According to ML-hybrid DFT (HSE06), CaPrFe2O6 [P2_1/m, No. 11] (remark: 4f levels left out) has an estimated band gap of 0.00 eV. According to ML-HSE06 with spin-orbit coupling, GaAlSeS [P6_3mc, No. 186] has an estimated band gap of 2.08 eV. At the ML-hybrid DFT (HSE06) level, AlRhNiSe4 [Imma, No. 74] shows an estimated band gap of 0.74 eV. At the ML-hybrid DFT (HSE06) level, Ba2CeNpN4 [P2_1/c, No. 14] shows an estimated band gap of 0.62 eV. According to ML-hybrid DFT (HSE06), ZnPo [F-43m, No. 216] has an estimated band gap of 0.49 eV. According to ML-hybrid DFT (HSE06), C6H8MnN2As4Te [Cmcm, No. 63] has an estimated band gap of 1.66 eV. According to ML-hybrid DFT (HSE06), SrCa7Mn6Pt2O22 [P1, No. 1] has an estimated band gap of 0.50 eV. According to ML-hybrid DFT (HSE06), RbCuPaTe3 [Cmcm, No. 63] has an estimated band gap of 1.89 eV.